Estimated by a model fitted to DFT

[ML-HSE06] B1 MgO, complex of Te on the O site and a V_O vacancy (remark: shallow levels aren't counted): ε(+2/+1) above the valence band maximum = 3 eV